Properties predicted by machine learning for known or invented materials (not simulated directly):

With ML-hybrid DFT (HSE06), we obtain for Cu6Ag5Hg4As5Se20 (I-4) a predicted band-gap energy of 0.6 eV. With ML-r2SCAN+rVV10 with HSE06 band edges, we obtain for the rhombohedral RbYS2(10-14)/cubic CsBr(110) interface a VBO (RbYS2 relative to CsBr) of 1.4 eV. With ML-hybrid DFT (HSE06), we obtain for an O vacancy (V_O) in BiNbO4 (Pbca) (remark: further charges may be stable) a (1+/0) donor level above the valence band of 3.3 eV. With ML-DFT (r2SCAN), we obtain for Y2AgZn3Ga4 (P-4m2) a K0 of 88 GPa. With ML-DFT (r2SCAN), we obtain for PdSn4 on top of c-BN(110) an interfacial energy of 3.5 J/m^2. Calculations on the orthorhombic Ca3VN3(001)/tetragonal BaTiO3(100) interface with ML-r2SCAN+rVV10 with HSE06 band edges yield a VBO (Ca3VN3 relative to BaTiO3) of 2.2 eV. With ML-DFT (r2SCAN), we obtain for Cu3Pd9O4 (Pm) (remark: without LO-TO splitting) a highest phonon wavenumber at q = 0 (without LO–TO splitting) of 531 1/cm. Calculations on an Ir dopant on an Al site (Ir_Al) in CaAlF5 (C2/c) with ML-r2SCAN with HSE06 band edges (remark: further charges may be stable) yield a (0/1−) acceptor level above the valence band of 6.7 eV. With ML-DFT (r2SCAN), we obtain for TiAl4Ir3(001) (P21/m) a surface energy γ of 1.6 J/m^2. Calculations on amorphous SiO2-Y2O3 (molar ratio 90.7:9.3) with an ML model of a learned potential yield a mass density of 2.6 g/cm3. Calculations on RhPb2 on 3C-SiC(001) with ML-r2SCAN with HSE06 band edges (remark: this method failed a lab check) yield an n-type Schottky barrier height of 0.7 eV. Calculations on GdNi7O12(110) (Im-3) with ML-RPBE yield a DFT-RPBE adsorption energy E_ads of H of -1.7 eV.